Zn$_2$GaAsN$_4$ (I$\bar{4}$2m)
functional: ML-DFT-r2SCAN
shear modulus μ: 97 GPa

RbKSiO$_3$ (C2/m), Si-site Al ($\mathrm{Al_{Si}}$)
functional: ML-r²SCAN with HSE06 band edges
remark: further charges may be stable
charge-state transition level (0/-) referenced to the VBM: 2.2 eV

body-centered cubic Mo, Mn at infinite dilution
functional: ML-DFT-r2SCAN
enthalpy of dissolution of the solute from its elemental form: 0.2 eV

CsBeVS$_3$ (P6$_3$/mmc)
functional: ML-HSE06 with spin-orbit coupling
estimated VBM–CBM gap: 1.7 eV

amorphous Si82Ta12Y6 oxide
functional: ML-DFT-r2SCAN
remark: a learned potential made the glass
ΔE$_f$: -3.0 eV atom⁻¹

In(101) on TiSi-ended Ti5Si3(0001) (Mn5Si3 structure)
functional: ML-r²SCAN+rVV10
remark: this method failed a lab check
interface separation energy: 1.9 J/m^2

single-layer MoSSe (S side down) contacted by Al(100)
functional: ML-r²SCAN+rVV10 with HSE06 band edges
remark: this method failed a lab check
n-type barrier height: 0.4 eV

glassy HfZrO$_x$N$_y$ (Hf:Zr = 93:7, O:N = 50:50)
functional: ML-r²SCAN+rVV10
remark: a learned potential made the glass
elastic modulus (E): 166 GPa

MgAg$_6$Pt$_3$ (P2$_1$/m), (100) slab
functional: ML-DFT-r2SCAN
vacuum work function: 4.4 eV

YB2 on Si(001), with segregated Ga
functional: ML-DFT-r2SCAN
γ$_{int}$: 0.9 J/m^2

La$_3$Cu$_4$Si$_4$ (Immm), (110) slab
functional: ML-DFT-r2SCAN
vacuum work function: 3.2 eV

K$_6$Bi$_2$O (R$\bar{3}$), native O interstitial ($\mathrm{O_{i}}$)
functional: ML-r²SCAN with HSE06 band edges
remark: further charges may be stable
charge-state transition level (+/0) referenced to the VBM: 0.3 eV